Predictions of a model fitted to DFT

crystal  symmetry  functional  remark  result
Zr2CuRu4S2O19  P-1  ML-r2SCAN+rVV10 shifted to the HSE06 gap  -  birefringence at 589 nm 0.27
Y3PtSi3  C2/m, no. 12  ML-DFT-r2SCAN  -  states at the Fermi level 0.436 per eV per atom
Sc4Mn3Cr2Fe6Rh21  R3m, no. 160  ML-DFT-r2SCAN  -  Young's modulus 223 GPa
Sr3AsN  Pnma  ML-DFT-r2SCAN  -  transverse sound speed 2.71 km/s
beta-lithium orthoarsenate  -  ML-DFT-r2SCAN  -  Debye temperature of the mean phonon frequency 834 K
Im-3m W(110) on I4/mmm Ba2ZrO4(001)  -  ML-r2SCAN+rVV10 with HSE06 band edges  this method failed a lab check  hole barrier 3.99 eV
LuNiSn2  Pnma, no. 62  ML-DFT-r2SCAN  -  interband ε2 (0.5 eV) 49
Mn3FeSb2(PS4)6  R3, no. 146  ML-r2SCAN+U  -  hole mass (in the ab plane) 4.2 m_e